Output of a DFT surrogate for real and hypothetical materials.

At the ML-r²SCAN level, InAl4P5 [Imm2] (remark: without LO-TO splitting) shows an ω_max(Γ) of 457 cm⁻¹.

According to ML-r²SCAN, TaCoRu [P63/mmc] (remark: without LO-TO splitting) has an ω_max(Γ) of 269 cm⁻¹.

At the ML-r²SCAN level, SrZnAl2S5 [P21] (remark: without LO-TO splitting) shows an ω_max(Γ) of 505 cm⁻¹.

According to ML-r2SCAN+U, Mg2CrTa2O8 [P-1] (remark: without LO-TO splitting) has an ω_max(Γ) of 830 cm⁻¹.

According to ML-r2SCAN+rVV10, CsLaPa2CdBr14 [C222] (remark: without LO-TO splitting) has an ω_max(Γ) of 211 cm⁻¹.

According to ML-r²SCAN, SrB4O6F2 [P-1] (remark: without LO-TO splitting) has an ω_max(Γ) of 1476 cm⁻¹.

At the ML-HSE06 level, Rb2Ti12O25 [P1] (remark: without LO-TO splitting) shows an ω_max(Γ) of 951 cm⁻¹.

At the ML-r2SCAN+rVV10 level, KHSO5·H2O [C2/c] (remark: without LO-TO splitting) shows an ω_max(Γ) of 3330 cm⁻¹.